Estimates, from a fitted model

For each compound: ML-estimated Debye temperature [K]; ML-estimated Hill shear modulus [GPa]
Sr₂Sb₂Se₃S₂: 212 19.1
Tl₂Pr: 161 22.9
SmB₂Ru₂: 357 67
TiZnSi₂Pd₂ [F4̄3m]: 353 67
NbVTiHfSc: 233 35.3
CePtGe₃: 254 45.7
La0.5Y1.5Zr2O7 [Fd-3m]: 557 89
SrV0.52Pd0.48As2: 248 32.0
Co₃NaO₁₂Ru₄ [Im3̄]: 520 80
Cu2GeSi5: 467 57
Co₃NbS₂Te₂: 249 28.8
Mg8Re2Mo4: 325 49.0
NaAgSn: 192 14.4
YbCe₂Al₂₀: 402 48.1
Sr2MnCo2P2O2: 341 55
ZnGeSb2: 259 28.6
Os0.96Re0.04: 471 268
LaMo₂Si₂C: 425 98
SrAuAs [P6₃/mmc]: 228 35.5
Rh₁₇Se₁₅ [Pm3̄m]: 308 53
Mo₄Re₂S₈: 307 52
Nd₄Co₄As: 212 21.8
EuIn₅Rh: 212 36.3
Tl5Si3BiS10: 162 11.4